| formula | space group | case | method | remark | result |
|---|---|---|---|---|---|
| Fe2BeSb2 | P21/m | (10-1) surface | ML-r2SCAN | - | specific surface energy 0.46 J m-2 |
| 1L-MoSe$_{2}$–a-Sm$_{2}$O$_{3}$ interface | - | - | ML-r2SCAN with hybrid band edges | a learned potential made the glass; this method failed a lab check; 4f levels left out | electron tunneling barrier 2.79 eV |
| Al$_{5}$Cu$_{3}$Si$_{4}$Se$_{2}$S$_{2}$ | I$\bar{4}$3m | - | ML-r2SCAN+rVV10 | - | modulus of rigidity 38.6 GPa |
| NaBeP | F-43m | (110) surface | ML-r2SCAN+rVV10 | - | ionization potential (IP) 3.66 eV |
| amorphous C$_{63}$Zr$_{26}$H$_{11}$ (mass density 2.715 g cm⁻³) | - | - | ML-r2SCAN+rVV10 | a learned potential made the glass | modulus of elasticity 290 GPa |
| 1L-Sb$_{2}$Te$_{3}$/Ru (11$\bar{2}$0) | - | - | ML-r2SCAN+rVV10 with HSE06 band edges | this method failed a lab check | n-SBH -0.09 eV |
| CsAgPt$_{3}$Se$_{4}$ | P6/mmm | - | ML-r2SCAN+rVV10 | - | CBM effective mass 0.54 m0 |
| amorphous Ca0.7Si0.3O1.11N0.12 on 4H-SiC | - | - | ML-r2SCAN with hybrid band edges | a learned potential made the glass; this method failed a lab check | electron tunneling barrier 0.39 eV |
| Ag$_{2}$SrAsBr | R$\bar{3}$m | - | ML-HSE06+D3 | - | predicted VBM–CBM gap 0.82 eV |
| Sc$_{5}$Pt$_{4}$Si$_{6}$ | P4/nmm | - | ML-r2SCAN | - | compression modulus 143 GPa |
| Si–a-Si$_{0.8}$Hf$_{0.2}$O$_{1.71}$N$_{0.19}$ interface | - | - | ML-r2SCAN with hybrid band edges | a learned potential made the glass; this method failed a lab check | electron tunneling barrier 2.44 eV |
| Sr$_{2}$GeTe$_{4}$ | Pnnm | - | ML-r2SCAN+rVV10 | - | CBM effective mass 0.51 m0 |
| Ga$_{2}$CaBr$_{6}$ | R3 | - | ML-HSE06+D3 | - | heat of formation -1.28 eV atom⁻¹ |
| ZnBe$_{2}$S$_{3}$ | Ccce | - | ML-HSE06 | - | electronic contribution to the dielectric constant 4.97 |
| Ir$_{3}$Sb/a-ZrO$_{2}$ interface | - | - | ML-r2SCAN | a learned potential made the glass | unrelaxed work of separation 0.63 J m-2 |
| SrC2O2N2 | R3c | (10-17) surface, from the bulk band edges | ML-HSE06 | - | ionization potential (IP) 6.85 eV |
| GaS | P-6m2 | N on S's site | ML-r2SCAN+rVV10 with HSE06 band edges | further charges may be stable | acceptor ionization energy (0/-) 0.57 eV |
| Ge3Bi2As3P3O18 | Pnma | (100) surface | ML-r2SCAN | - | ionization potential (IP) 6.44 eV |
| KNb$_{0.75}$Sb$_{0.25}$O$_{3}$/LaScO$_{3}$ interface (substrate: KTaO$_{3}$(001)) | - | - | an ML model of a dielectric-dependent hybrid + SOC | this method failed a lab check | CBO (LaScO$_{3}$ − KNb$_{0.75}$Sb$_{0.25}$O$_{3}$) 3.24 eV |
| ScAgGe | Cm | pair of Ag_Ge and Ge_Ag antisite defects, charge: 0 | ML-r2SCAN | - | formation energy of a pair of neighbouring anti-site defects 1.16 eV |
| Sr3WO6 | R-3 | (0001) surface | ML-r2SCAN+U | - | ionization potential (IP) 3.83 eV |
| Y$_{6}$CoRh | Pmc2$_{1}$ | - | ML-r2SCAN | - | modulus of rigidity 20.8 GPa |
| MgTa$_{3}$O$_{8}$ | P6/mmm | - | ML-r2SCAN | - | predicted VBM–CBM gap 0.00 eV |
| ZnBeSe$_{2}$ | I$\bar{4}$2d | point defect Al$_{Zn}$ | ML-r2SCAN with HSE06 band edges | further charges may be stable | (+/0) defect level above the top of the valence band 3.25 eV |
| Na$_{3}$YTaO$_{6}$ | P1 | neutral point defect V$_{Na}$, sodium-rich environment | ML-r2SCAN | - | defect formation energy 3.49 eV |
| 1L-GaTe/In (001) | - | - | ML-r2SCAN+rVV10 with HSE06 band edges | this method failed a lab check | n-SBH 0.51 eV |
| Zn$_{2}$Ge$_{2}$AsP$_{3}$ | C2 | point defect Ga$_{Zn}$ | ML-HSE06 | further charges may be stable | acceptor ionization energy (0/-) 1.76 eV |
| amorphous Zr77Mg15Se8 oxide | - | - | ML-r2SCAN with HSE06's shift | a learned potential made the glass; this method failed a lab check | predicted optical band gap (Tauc) 4.88 eV |
| Bi$_{2}$GeSe$_{5}$ | P2$_{1}$/c | - | ML-HSE06+D3 | - | heat of formation -0.33 eV atom⁻¹ |
| C$_{5}$H$_{13}$KN$_{2}$O$_{9}$P$_{2}$ | P$\bar{1}$ | - | ML-HSE06 | - | predicted VBM–CBM gap 6.18 eV |
| I-43d Bi4Ge3O12(100) on Fd-3m C(100) | - | - | ML-r2SCAN+rVV10 with HSE06 band edges | - | VBO (Bi$_{4}$Ge$_{3}$O$_{12}$ − C) -1.04 eV |
| LiIr2Sn3 | P63/mmc | Ir and Sn on each other's sites, charge: 0 | ML-r2SCAN | - | formation energy of a pair of neighbouring anti-site defects 2.48 eV |